Estimated by a model fitted to DFT

quartz (SiO2) (P3221), Na at a Si site next to an O_i interstitial | ML-predicted HSE06 (remark: shallow levels aren't counted) | ε(0/-1) above the valence band maximum 2.2 eV
rutile SnO2, Al_Sn-Mg_Sn complex | surrogate HSE06 (remark: shallow levels aren't counted) | ε(-1/-2) referenced to the valence band edge 1.55 eV
bulk hexagonal BN, complex of Lu in place of one B atom and substitutional Mo on the B sublattice | surrogate HSE06 (remark: shallow levels aren't counted) | transition level above valence band (-1/-2) 5.52 eV
rhombohedral LaAlO3 (R-3c), nearest-neighbour configuration of Ti at a site normally held by La and the Li interstitial | ML-HSE06 (remark: shallow levels aren't counted) | transition level above valence band (+2/+1) 3.05 eV
theta-Al2O3, Mg on Al's site next to Si on O's site | estimated HSE06 (remark: shallow levels aren't counted) | E(+3/+1) − E_VBM 2.65 eV
zinc-blende InP, nearest-neighbour pair of K substituting for In and one Mn atom in place of a host In atom | ML-estimated HSE06 (remark: shallow levels aren't counted) | -2/-3 level, VBM-referenced 1.29 eV
β-Si3N4, substitutional C on the N site and Be occupying one Si site side by side | estimated HSE06 (remark: shallow levels aren't counted) | (-2/-3) level measured from the valence band maximum 3.99 eV
wurtzite AlN (P63mc), La on Al's site next to interstitial vanadium (V, which isn't a vacancy) | estimated HSE (remark: shallow levels aren't counted) | (0/+) level relative to the valence band maximum 4.15 eV
zinc-blende GaAs, nearest-neighbour pair of Zn occupying one Ga site and a single Mo atom replacing Ga | ML-predicted HSE06 (remark: shallow levels aren't counted) | 0/-1 level, VBM-referenced 1.02 eV
monoclinic Ga2O3, Si substituting for Ga paired with As at a site normally held by O at nearest-neighbour distance | ML-HSE06 (remark: shallow levels aren't counted) | +7/+6 ionization level above the VBM 0.03 eV
bulk 2H-WSe2, F_Se-Re_W pair | ML-HSE06 (remark: shallow levels aren't counted) | ε(+1/0) above the valence band maximum 0.59 eV
quartz-type GeO2, nearest-neighbour pair of substitutional S on the O site and S at a site normally held by O | estimated HSE06 (remark: shallow levels aren't counted) | thermodynamic charge transition level (+2/+1) from the valence band 2.11 eV
bixbyite In2O3 (Ia-3), Si_In substitution beside C substituting for In | ML-HSE06 (remark: shallow levels aren't counted) | location of ε(+3/+2) above the valence band edge 0.43 eV
wurtzite ZnO, Hf substituting for Zn with one As atom in place of a host O atom as its nearest neighbour | ML-predicted HSE06 (remark: shallow levels aren't counted) | +2/+1 level, VBM-referenced 0.56 eV
HfZrO4 (Pc), tantalum at a hafnium site beside a Si_Zr substitution, an ordered alloy | surrogate HSE06 (remark: shallow levels aren't counted) | +1/-1 charge-state transition energy above the VBM 4.82 eV
zircon, ZrSiO4, Ba on Zr's site next to Li on Si's site | ML-predicted HSE06 (remark: shallow levels aren't counted) | +1/0 level, VBM-referenced 1.21 eV
m-HfO2, Ti_Hf-Cu_i complex | ML-predicted HSE06 (remark: shallow levels aren't counted) | 0/-1 level relative to the VBM 4.95 eV
hafnon, HfSiO4, substitutional Sn on the Hf site and one Cl atom in place of a host O atom side by side | ML-HSE06 (remark: shallow levels aren't counted) | location of ε(+1/-1) above the valence band edge 4.72 eV
zinc-blende AlAs (F-43m), Be occupying one Al site next to the Cl_As substitutional defect | surrogate HSE06 (remark: shallow levels aren't counted) | (0/-1) level measured from the valence band maximum 1.75 eV
wurtzite GaN, Ca on the Ga sublattice with substitutional C on the N site as its nearest neighbour | estimated HSE06 (remark: shallow levels aren't counted) | thermodynamic charge transition level (-1/-2) from the valence band 2.37 eV
bulk 2H-MoS2, nearest-neighbour configuration of Ga at a site normally held by Mo and a single P atom replacing Mo | estimated HSE06 (remark: shallow levels aren't counted) | -2/-3 level relative to the VBM 1 eV
cubic yttrium(III) oxide (Ia-3), complex formed by a vanadium interstitial defect and a Mn interstitial defect | ML-HSE06 (remark: shallow levels aren't counted) | ε(0/1-) − Ev 5.13 eV
zinc-blende ZnSe, Sn occupying one Zn site with substitutional F on the Se site as its nearest neighbour | surrogate HSE06 (remark: shallow levels aren't counted) | thermodynamic charge transition level (+1/-1) from the valence band 2.17 eV
hexagonal La2O3, Be_La-V_O complex | surrogate HSE06 (remark: shallow levels aren't counted) | thermodynamic +3/+2 level above the valence band 0.95 eV
monoclinic ZrO2, first-neighbour pair formed by the La_Zr substitutional defect and the V_Zr defect | ML-HSE06 (remark: shallow levels aren't counted) | transition level above valence band (0/-1) 1.17 eV
4H-SiC (P63mc), Pd on C's site next to Ti on Si's site | estimated HSE06 (remark: shallow levels aren't counted) | transition level above valence band (0/-1) 1.95 eV
diamond, interstitial H next to interstitial Li | estimated HSE06 (remark: shallow levels aren't counted) | (+2/+1) level measured from the valence band maximum 0.16 eV
germanium, single Li atom replacing Ge as a nearest neighbour of one H atom in an interstitial position | ML-HSE06 (remark: shallow levels aren't counted) | (0/-2) level measured from the valence band maximum 0.35 eV
zinc-blende CdTe, nearest-neighbor pair of a Br_Te substitution and bromine on the tellurium site | ML-HSE06 (remark: shallow levels aren't counted) | transition level above valence band (+2/0) 1.46 eV
fluorite CaF2, F interstitial next to an interstitial vanadium atom | ML-estimated HSE06 (remark: shallow levels aren't counted) | ε(0/+) − Ev 5.9 eV
crystalline InGaZnO4, with Ga and Zn ordered in rows, single Nb atom replacing Zn directly beside the Re-on-Zn substitution | ML-estimated HSE06 (remark: shallow levels aren't counted) | transition level above valence band (+2/+1) 2.9 eV